Crystal & Symmetry & Method & Mean sound velocity v$_{m}$ [km s⁻¹] \\
\hline
Pd$_{2}$SiTi & Cmcm, No. 63 & ML-r²SCAN & 3.1 \\
N$_{12}$Rb$_{2}$Zn & Pca2$_{1}$, No. 29 & ML-r²SCAN & 1.8 \\
tin ditelluride (SnTe$_{2}$) & R3m, No. 160 & ML-r2SCAN+rVV10 & 1.4 \\
Ba$_{2}$Bi$_{2}$Pt & C2/m, No. 12 & ML-r2SCAN+rVV10 & 1.7 \\
Mg4Rh2PdSi & P-6m2 & ML-r²SCAN & 3.4 \\
Y5Zn4Fe & P4/mmm & ML-r²SCAN & 2.7 \\
ZnGa4As4Te & P4/nmm & ML-r²SCAN & 3.0 \\
Y9Al2Zn12SbRh3Au12 & P4/mmm & ML-r²SCAN & 2.1 \\
ordered In$_{1.5}$Ga$_{0.5}$Sn & Cmmm, No. 65 & ML-r²SCAN & 1.10 \\
Ti2VPaN & Cmcm & ML-r²SCAN & 3.4 \\
Zn2Ge & Fm-3m & ML-r²SCAN & 2.3 \\
wakefieldite (yttrium orthovanadate) & - & ML-r²SCAN & 4.0 \\
Ru4NbIr & P4/mmm & ML-r²SCAN & 4.0 \\
Bi$_{4}$CaIn$_{2}$La$_{7}$ & Cmce, No. 64 & ML-r2SCAN+rVV10 & 2.1 \\
As$_{3}$Co$_{5}$La & Cmcm, No. 63 & ML-r²SCAN & 3.3 \\
Cu2OF3 & Cc & ML-r2SCAN+U & 2.9 \\